| crystal | functional | remark | effective work function [eV] |
|---|---|---|---|
| W3Mg/a-SiO2 gate stack | ML-r2SCAN | a learned potential made the glass; this method failed a lab check | 3.5 |
| Sb3W/a-HfO2 gate stack | ML-r2SCAN | a learned potential made the glass; this method failed a lab check | 4.7 |
| crystalline Hf3WC4/a-Al2O3 gate stack, with 7 O/nm² at the interface | ML-r2SCAN | a learned potential made the glass; this method failed a lab check | 4.2 |
| AlSi/a-Al2O3 gate stack | ML-r2SCAN | a learned potential made the glass; this method failed a lab check | 3.7 |